Rough figures, taken from calculations and perturbed at random

Compound	Symmetry	Case	Functional	Remark	Result
α-GaN	-	substitutional As on the N sublattice paired with substitutional O on the N sublattice	approximate HSE06	-	position of the +2/+1 level above the VBM 0.29 eV
zinc-blende GaAs	-	Si-on-As substitution with C substituting for As as its nearest neighbour	approximate HSE06	-	neutral complex dissociation energy -0.55 eV
MgO	Fm-3m	Sc at a site normally held by Mg immediately neighbouring the B-on-Mg substitution	approximate HSE06	-	pair binding energy (B_Mg(-1) + Sc_Mg(+1) → B_Mg–Sc_Mg(0)) 1.01 eV
silicon	-	nearest-neighbor pair of a Si interstitial and P on the Si site	approximate HSE06	P_Si–Si_i(0) has rearranged away from the named sites	reaction energy gain for P_Si(+1) + Si_i(-1) → P_Si–Si_i(0) 1.57 eV
bixbyite In2O3	-	nearest-neighbor pair of Zn at an In site and a N_O substitution	approximate HSE06	-	binding energy with pair and constituents neutral 1.77 eV
quartz (SiO2)	P3221	nearest-neighbour configuration of the H_i defect and C substituting for Si	approximate HSE06	-	complex binding energy with E_F at the valence band's top 0.31 eV
ZnSe	F-43m	Na_Zn + V_Zn complex, q = -3, zinc-blende	approximate r2SCAN	The guest and the vacancy have formal charges of one sign, so they may repel, and be kept together only by the definition; In r2SCAN a form with the empty site further from the guest, or the host further rearranged, lies up to 0.2 eV below the lowest compact form; The r2SCAN search in 128 sites also met a path whose top is at only about 1.0 eV	energy barrier for diffusion (excluding formation) (in all three dimensions) 0.73 eV
2H-WSe2	P63/mmc	nearest-neighbor pair of N substituting for Se and N in place of one Se atom	approximate HSE06	-	energy released by the reaction N_Se(0) + N_Se(0) → N_Se–N_Se(0) 0.18 eV
zircon, ZrSiO4	-	oxygen vacancy beside aluminum in place of one silicon atom	approximate HSE06	-	transition level above valence band (-1/-2) 6.43 eV
wurtzite ZnO	-	As(i) with charge +3	approximate r2SCAN	In r2SCAN a form with the displaced host atom further from the guest, or the host further rearranged, lies up to 0.4 eV below the lowest compact form	migration energy (within the (0 0 1) plane) 0.75 eV
AlN	P63mc	migration of interstitial Zr, wurtzite, charge +4	approximate r2SCAN	In r2SCAN a form with the displaced host atom further from the guest, or the host further rearranged, lies up to 0.6 eV below the lowest compact form	long-range migration barrier (within the (0 0 1) plane) 1.38 eV
fcc Al	-	Au_Al with a neighbouring V_Al	approximate r2SCAN	-	migration barrier (in all three dimensions) 0.75 eV
β-Ga2O3	C2/m	substitutional Mg on the Ga sublattice next to Si replacing a Ga atom	approximate HSE06	-	binding energy of the neutral pair 3.65 eV
4H-SiC	-	Sc_Si-C_i complex	approximate HSE06	Sc_Si–C_i(+3) can rearrange into a lower defect; Sc_Si–C_i(+3) may not be converged	pair binding energy (Sc_Si(0) + C_i(+2) + h⁺ → Sc_Si–C_i(+3)) 1.02 eV
monoclinic HfO2	-	N on O's site next to interstitial Cu	approximate HSE06	-	charge-neutral pair binding energy 4.43 eV
AlAs	F-43m	H atom at an interstitial site with charge -1, zinc-blende	approximate HSE06	-	migration barrier (in all three dimensions) 1.46 eV
monoclinic ZrO2	-	Mg_Zr substitutional defect directly beside the Al-on-Zr substitution	approximate HSE06	-	pair binding energy (Al_Zr(-1) + Mg_Zr(-2) → Al_Zr–Mg_Zr(-3)) -0.1 eV
wurtzite BeO	-	Si on interstitial sites with charge 0	approximate r2SCAN	The test that the top is a first-order saddle didn't settle	migration barrier (within the (0 0 1) plane) 0.45 eV
rutile TiO2	P42/mnm	Mg at a site normally held by Ti with one Mg atom in place of a host Ti atom as its nearest neighbour	approximate HSE06	sensitive to the host's soft mode; the host may rearrange around Mg_Ti–Mg_Ti(0); Mg_Ti–Mg_Ti(-4) may not be converged	0/-4 charge-state transition energy above the VBM 0.49 eV
cubic Sc2O3	-	fluorine in place of one oxygen atom paired with substitutional nitrogen on the oxygen sublattice	approximate HSE06	the host may rearrange around F_O–N_O(+5)	transition level above valence band (+5/+3) 0.9 eV
cuprite Cu2O	-	Al_int in charge state +1	approximate HSE06	The r2SCAN search in the smaller supercell gave a path whose top lies 0.6 eV above this path's highest saddle in that same cell; r2SCAN's barrier changed by +0.35 eV from the smaller supercell to the larger, so it may not be converged in the cell's size; In r2SCAN a form with the displaced host atom further from the guest, or the host further rearranged, lies up to 0.2 eV below the lowest compact form	migration energy (in all three dimensions) 0.91 eV
diamond	-	Mg_C substitutional defect and substitutional Sn on the C site on neighbouring sites	approximate HSE06	-	fixed-charge binding energy for Mg_C(0) + Sn_C(0) → Mg_C–Sn_C(0) 5.44 eV
InGaZnO4	P2/m	Mg_Zn-V_Ga complex, an ordered alloy	approximate HSE06	the host may rearrange around Mg_Zn–v_Ga(0); the host may rearrange around v_Ga(0); v_Ga can rearrange into a lower defect	binding energy for E_F pinned at the valence band's top 0.15 eV
ZnTe	-	+1 state of Al on interstitial sites, zinc-blende	approximate r2SCAN	-	activation energy for migration (in all three dimensions) 0.94 eV